Approximate values: calculated results with some random noise added.

System: migration of the Sn interstitial in cuprite Cu2O (q = +2); functional: approximate r²SCAN; migration energy (E_m) for three-dimensional transport: 0.8 eV.
The approximate HSE06 with spin–orbit coupling CBO (In0.9375Al0.0625As relative to InP) for the InP/In0.9375Al0.0625As interface, (001) orientation, at the in-plane lattice constant of InP is -0.3 eV.
For Mn in place of Al, Ga or In at the interface of In0.5Al0.5As on In0.5Ga0.5As(001) (1.44×10¹⁴ per cm²), we find the approximate HSE06 energy difference ΔE when replacing Ga in the fourth In0.5Ga0.5As atomic layer, measured from the main interface site to be -0.03 eV.
With approximate r2SCAN (VASP, relaxed), the change in electron Schottky barrier height for Al in a film-side void at the interface of amorphous Ti0.50(Si,Ge)0.50 on Si0.5Ge0.5 (sample 11, site 2, coordinated by 4 Ge and 1 Si) is about 0.01 eV.
Here the E_c − E_F at the interface for the Zr2Ni–GaAs(100) interface (remark: this method failed its lab check) is given by approximate r2SCAN with HSE06 band edges as 0.6 eV.
Approximate HSE06 | Sc replacing Hf neighboring Ba replacing Hf (ScHf–BaHf) in monoclinic HfO2 (#14) (remark: the host may rearrange around Ba_Hf–Sc_Hf(-1)) | metastable (1−/2−) defect level above the top of the valence band | about 2.26 eV
System: the Pb–InGaP2(110) interface (remark: this method failed a lab check: a barrier's change between two contacts on one III–V crystal; this method failed a lab check: a barrier's change between two nitrides or other such compounds on Si or Ge); functional: approximate r2SCAN with HSE06 band edges; E_c − E_F at the interface: about 0.96 eV.
System: S replacing O neighboring Al replacing Hf (SO–AlHf) in monoclinic HfO2 (remark: a level of Al_Hf–S_O may be missing); functional: approximate HSE06; E_bind (neutral defects, positive if bound): 2.74 eV.
In approximate r2SCAN+rVV10 with HSE06 band edges, the VBO (MoTe2 relative to BiTeBr) associated with 1L-BiTeBr/1L-MoTe2 (remark: unreliable, as it has next to no gap; this method failed a lab check: barrier for holes) is about 1.53 eV.
For the interface segregation energy with respect to a bulk-like site in In0.5Al0.5As of interstitial Cl at the In0.5Al0.5As/In0.5Ga0.5As(001) interface (1.44×10¹⁴ cm⁻²), approximate HSE06 yields -0.10 eV.
Applied to the Cr(100)/monolayer WSe2 contact, approximate r2SCAN+rVV10 gives the unrelaxed work of separation W_sep as 1.6 J/m².
In this work, the free energy change per solute atom on segregation from the bulk to grain boundaries for Pb in the Au matrix (T = 650 K) at the approximate r²SCAN level is -0.6 eV.
Next is Fe on Ga's site next to interstitial N in wurtzite GaN (P63mc), where approximate HSE06 puts the E_bind (neutral defects, positive if bound) at 0.94 eV.
